According to ML-r²SCAN+rVV10 with HSE06 band edges, the Fd-3m CoAl₂O₄ (100)/I-4 BPO₄ (100) heterojunction has a VBM of CoAl₂O₄ relative to BPO₄ of 2.5 eV.

According to ML-r²SCAN+rVV10 with HSE06 band edges, the Fd-3m ZnGa₂O₄ (100)/F-43m GaSb (110) heterojunction has a VBM of ZnGa₂O₄ relative to GaSb of -3.8 eV.

At the ML-r²SCAN+rVV10 with HSE06 band edges level, the Pna2₁ MgSiN₂ (100)/P2/c NiWO₄ (010) heterojunction shows a VBM of MgSiN₂ relative to NiWO₄ of 1.4 eV.

At the ML-r²SCAN+rVV10 with HSE06 band edges level, Fd-3m ZnRh2O4(110) on R-3c NaNO3(10-14) shows a VBM of ZnRh₂O₄ relative to NaNO₃ of 2.4 eV.

According to ML-r²SCAN+rVV10 with HSE06 band edges, the F-43m AlP (110)/F-43m InSb (110) heterojunction has a VBM of AlP relative to InSb of -1.2 eV.

According to ML-r²SCAN+rVV10 with HSE06 band edges, the Fd-3m Si (111)/F-43m HoAuSn (110) heterojunction (remark: 4f levels left out) has a VBM of Si relative to HoAuSn of -0.6 eV.

According to ML-r²SCAN+rVV10 with HSE06 band edges, the Fm-3m SrSe (100)/Fm-3m PbTe (110) heterojunction has a VBM of SrSe relative to PbTe of -0.9 eV.

According to ML-r²SCAN+rVV10 with HSE06 band edges, the Pna2₁ MgGeN₂ (100)/P-3c1 Mg₄Nb₂O₉ (0001) heterojunction has a VBM of MgGeN₂ relative to Mg₄Nb₂O₉ of 2.1 eV.

According to ML-r²SCAN+rVV10 with HSE06 band edges, Pa-3 SrN2O6(110) on Pnma LaScO3(100) has a VBM of SrN₂O₆ relative to LaScO₃ of -2.0 eV.

At the ML-r²SCAN+rVV10 with HSE06 band edges level, P-6m2 GaSe(0001) on P-4m2 AlInP2(001) [zincblende (100)], fit 4 shows a VBM of GaSe relative to AlInP₂ of -0.7 eV.

According to ML-r²SCAN+rVV10 with HSE06 band edges, the Fm-3m Li₂S (111)/Pm-3m SrTiO₃ (110) heterojunction has a VBM of Li₂S relative to SrTiO₃ of 1.7 eV.

According to ML-r²SCAN+rVV10 with HSE06 band edges, the Pm-3m Sr₃BiN (110)/P-6c2 BaTiSi₃O₉ (0001) heterojunction has a VBM of Sr₃BiN relative to BaTiSi₃O₉ of 3.8 eV.

According to ML-r²SCAN+rVV10 with HSE06 band edges, Pnma LaYO3(100) on Fd-3m C(100) has a VBM of LaYO₃ relative to C of -2.3 eV.

According to ML-r²SCAN+rVV10 with HSE06 band edges, the Fdd2 PdF₄ (110)/Fm-3m ZrO₂ (111) heterojunction, fit 2 has a VBM of PdF₄ relative to ZrO₂ of -0.8 eV.

At the ML-r²SCAN+rVV10 with HSE06 band edges level, the P-3m1 SnSe₂ (0001)/Fm-3m MgSe (100) heterojunction shows a VBM of SnSe₂ relative to MgSe of -0.8 eV.

According to ML-r²SCAN+rVV10 with HSE06 band edges, Cmm2 V2MoO8(010) on P2/c GdTaO4(001) (remark: 4f levels left out) has a VBM of V₂MoO₈ relative to GdTaO₄ of 0.4 eV.

At the ML-r²SCAN+rVV10 with HSE06 band edges level, the Pm-3m SrTiO₃ (100)/P4/nmm AcOCl (001) heterojunction shows a VBM of SrTiO₃ relative to AcOCl of 1.5 eV.

According to ML-r²SCAN+rVV10 with HSE06 band edges, the Fm-3m HfO₂ (111)/F-43m AlP (110) heterojunction has a VBM of HfO₂ relative to AlP of -2.5 eV.

According to ML-r²SCAN+rVV10 with HSE06 band edges, the I-4 ZnAl₂Te₄ (100)/Fd-3m CoAl₂O₄ (100) heterojunction has a VBM of ZnAl₂Te₄ relative to CoAl₂O₄ of 2.2 eV.

At the ML-r²SCAN+rVV10 with HSE06 band edges level, Fm-3m SrCl2(111) on I41/amd NbBO4(110) shows a VBM of SrCl₂ relative to NbBO₄ of 0.9 eV.

According to ML-r²SCAN+rVV10 with HSE06 band edges, the Fm-3m CaF₂ (110)/I-4 Cu₂ZnSnS₄ (100) heterojunction has a VBM of CaF₂ relative to Cu₂ZnSnS₄ of -2.8 eV.

At the ML-r²SCAN+rVV10 with HSE06 band edges level, the Fm-3m NaF (100)/Ibam SiS₂ (110) heterojunction, fit 2 shows a VBM of NaF relative to SiS₂ of -1.6 eV.

At the ML-r²SCAN+rVV10 with HSE06 band edges level, the Pmmn CrSBr (001)/Cmc2₁ Zn₂PN₃ (100) heterojunction shows a VBM of CrSBr relative to Zn₂PN₃ of -0.9 eV.

At the ML-r²SCAN+rVV10 with HSE06 band edges level, the Fm-3m NaBr (110)/Fd-3m Si (100) heterojunction shows a VBM of NaBr relative to Si of -3.3 eV.